amorphous SiO2–HfO2 dielectric stack whose gallium oxide interlayer contains 3.6×10¹⁴ cations per square centimetre / ML-r2SCAN (remark: a learned potential made the glass; this method failed a lab check; the HfO2 is largely crystalline) / V_th shift: 0.13 V
SiO2/HfO2 (amorphous, oxide dipole layer with Ge/Sn = 75/25) / ML-r2SCAN (remark: a learned potential made the glass; this method failed a lab check; the HfO2 is largely crystalline) / V_th shift: -0.08 V
amorphous SiO2–HfO2 dielectric stack whose phosphorus oxide interlayer contains 10.9×10¹⁴ cations per square centimetre / ML-r2SCAN (remark: a learned potential made the glass; this method failed a lab check; the HfO2 is largely crystalline) / V_th shift: -0.48 V
SiO2/HfO2 (amorphous, oxide dipole layer with Ac/Th = 50/50) / ML-r2SCAN (remark: a learned potential made the glass; this method failed a lab check; the HfO2 is largely crystalline) / V_th shift: -0.51 V